To the reader: each result here is what a machine-learned model estimates the named functional would give, not a calculation or measurement. Some random noise has been added.

System: the complex formed when interstitial Al joins the N2V complex in Ge (Fd-3m); functional: surrogate HSE06; interstitial binding energy (relative to the existing neutral cluster and a distant neutral interstitial, positive if bound): about 5.0 eV.
For the defect in germanium made by adding one vanadium atom in an interstitial position to a vacancy decorated with three Bi on adjacent substitutional sites (remark: all defects neutral), the interstitial-to-cluster binding energy at the surrogate HSE06 level of theory is about 1.6 eV.
System: SiGe with N substituting for Ge sitting right next to La substituting for Si; functional: surrogate HSE06; neutral-pair binding energy (positive when the pair is more stable than its separate neutral parts): 3.64 eV.
With surrogate HSE06, the incremental binding energy (separate cluster and interstitial minus the combined complex, all neutral) for Ag at an interstitial site attached to the Bi2V cluster in Si is 2.55 eV.
Using surrogate HSE06, we find that the binding energy (drop in energy from two distant neutral defects to one neutral pair) for interstitial Sc as a nearest neighbour of Ru substituting for Ge in SiGe, ordered as zinc blende (the real alloy is random) is 2.0 eV.
The surrogate HSE06 data give the defect-pair binding energy for Mg occupying one Ge site directly beside Br on the Si sublattice in SiGe (remark: all defects neutral) as about 3.0 eV.
Surrogate HSE06 neutral-pair binding energy for a single Cu atom replacing Ge with an extra Na atom between lattice sites as its nearest neighbour in SiGe: about 1.19 eV.
